Estimates for ideal, clean interfaces

| Compound | Theory | Remark | Ideal work of separation [J m⁻²] |
|---|---|---|---|
| SrPo(100)/ZnP₂(001) interface | ML-estimated r²SCAN+rVV10 | - | 0.99 |
| Sm(0001)/CaCN₂(011̄2) interface | ML-estimated r²SCAN+rVV10 | this method failed a lab check: work of separation | 0.93 |
| NbGa₃(101)/GaAsO₄(011̄2) interface | ML-estimated r²SCAN+rVV10 | this method failed a lab check: work of separation | 1.6 |
| Pnma Co2Si(100) on Fm-3m Au(110) | ML-estimated r²SCAN+rVV10 | - | 3.03 |
| interface between Sn(100) and rutile-type SiO₂(100) | ML-estimated r²SCAN+rVV10 | this method failed a lab check: a work of adhesion's change between two substrates | 0.35 |
| Be(101̄0)/AgCu₂PS₄(010) interface | ML-estimated r²SCAN+rVV10 | this method failed a lab check: work of separation | 1.23 |
| RuAl(110)/AgLaOS(102) interface | ML-estimated r²SCAN+rVV10 | this method failed a lab check: work of separation | 1.62 |
| Fm-3m TaC(100) on Cmc21 Si2N2O(110) | ML-estimated r²SCAN+rVV10 | this method failed a lab check: work of separation | 1.48 |
| YPt₃(100)/BaH₂(100) interface | ML-estimated r²SCAN+rVV10 | this method failed a lab check: work of separation | 2.42 |
| FeNi(001)/YP(100) interface | ML-estimated r²SCAN+rVV10 | - | 2.3 |
| Ba₃Nb₂O₈(011̄2)/Ge₃N₄(101̄0) interface | ML-estimated r²SCAN+rVV10 | - | 1.76 |
| P6222 NbSi2(0001) on P-6m2 WC(10-10) | ML-estimated r²SCAN+rVV10 | - | 4.02 |